Formula; Symmetry; Case; Functional; Remark; (0/-) defect level above the top of the valence band [eV]
Cs2K3Hg2NO7; P21; Cs self-interstitial; ML-r2SCAN with HSE06 band edges; further charges may be stable; 2.8
MgFe2O4; P4122; Mg on Fe's site; ML-r2SCAN with HSE06 band edges; further charges may be stable; 0.8
Zn3HgS4; I-42m; Li on Hg's site; ML-r2SCAN with HSE06 band edges; further charges may be stable; 0.1
Ba3P6O6N8; P-3; Si on N's site; ML-HSE; further charges may be stable; 3.1
aluminium nitride (AlN); P63mc; N on the Al site; ML-DD-RSH-CAM; further charges may be stable; 3.4
EuHf2F10; P-1; F vacancy; ML-DD-RSH-CAM; further charges may be stable; 5.0
BaHfSi3O9; P-6c2; N on O's site; ML-HSE; further charges may be stable; 2.5
Y3AlO6; Cmc21; substitutional Cl impurity at the O site; ML-r2SCAN with HSE06 band edges; further charges may be stable; 5.4
MgTa3Cu3WO13; C2/c; substitutional N impurity at the O site; ML-r2SCAN with HSE06 band edges; further charges may be stable; 0.5
GaSe; P-6m2; N on Se's site; ML-r2SCAN+rVV10 with HSE06 band edges; further charges may be stable; 0.2
ordered BeGeAs1.5P0.5; C2; substitutional Zn impurity at the Ge site; ML-HSE; further charges may be stable; 0.0
CdSbPTe; R3m; P on the Te site; ML-r2SCAN+rVV10 with HSE06 band edges; further charges may be stable; 0.0